# Properties predicted by machine learning for known or invented materials (not first-principles results)

Formula & Functional & Remark & Work of separation (WoS) [J m⁻²] \\
\hline
WSi-terminated W$_5$Si$_3$(110) covered by Re(0001) & ML-r2SCAN+rVV10 & this method failed a lab check & 5.2 \\
Y$_2$Si$_2$O$_7$(110) covered by AgMg(110) & ML-r2SCAN+rVV10 & this method failed a lab check & 0.9 \\
LiF(110) covered by Na(110) & ML-r2SCAN+rVV10 & this method failed a lab check & 0.3 \\
Ga(010) on Ta-ended Ta2B(001) (CuAl2 structure) & ML-r2SCAN+rVV10 & this method failed a lab check & 3.6 \\
LiTaO$_3$(11−20) covered by Ba(110) & ML-r2SCAN+rVV10 & this method failed a lab check & 1.4 \\
SrSnO$_3$(001) covered by Sn(100) & ML-r2SCAN+rVV10 & this method failed a lab check & 1.1 \\
K-terminated KMgF$_3$(001) covered by Ba(110) & ML-r2SCAN+rVV10 & this method failed a lab check & 0.3 \\
Zn(0001) on C(110) (diamond structure) & ML-r2SCAN+rVV10 & this method failed a lab check & 2.4 \\
NbC(110) covered by Ti(0001) & ML-r2SCAN+rVV10 & this method failed a lab check & 5.6 \\
rutile-structured TiO$_2$(101) covered by Al$_3$Sc(111) & ML-r2SCAN+rVV10 & this method failed a lab check & 1.6 \\
CuAu(101) on TiSi(110) (FeB structure) & ML-r2SCAN+rVV10 & this method failed a lab check & 2.5 \\
La-terminated La$_2$SiO$_5$(010) covered by CuAu(101) & ML-r2SCAN+rVV10 & this method failed a lab check & 0.8 \\
BiOCl(001) covered by Cr(110) & ML-r2SCAN+rVV10 & this method failed a lab check & 0.8 \\
BeAl$_2$O$_4$(100) covered by Rh(001) & ML-r2SCAN+rVV10 & this method failed a lab check & 2.0 \\
PbO(001) covered by TiAl(101) & ML-r2SCAN+rVV10 & this method failed a lab check & 0.7 \\
NiAl(110) on CdF2(111) (fluorite structure) & ML-r2SCAN+rVV10 & this method failed a lab check & 0.9 \\
Mg(0001) on OsB2(210) (ruthenium diboride structure) & ML-r2SCAN+rVV10 & this method failed a lab check & 2.6 \\
Tl(0001) on VN(110) (rock salt structure) & ML-r2SCAN+rVV10 & this method failed a lab check & 1.5 \\
MgO(110) covered by CoAl(110) & ML-r2SCAN+rVV10 & this method failed a lab check & 2.1 \\
corundum-structured Ga$_2$O$_3$(0001) covered by Ta(110) & ML-r2SCAN+rVV10 & this method failed a lab check & 2.3 \\
SnO$_2$(100) covered by Fe(110) & ML-r2SCAN+rVV10 & this method failed a lab check & 2.7 \\
Al$_2$SiO$_5$(101) covered by Ni(001) & ML-r2SCAN+rVV10 & this method failed a lab check & 1.1 \\
LiCl(110) covered by Ti(0001) & ML-r2SCAN+rVV10 & this method failed a lab check & 1.0 \\
LiTaO$_3$(10−10) covered by Co(0001) & ML-r2SCAN+rVV10 & this method failed a lab check & 1.2 \\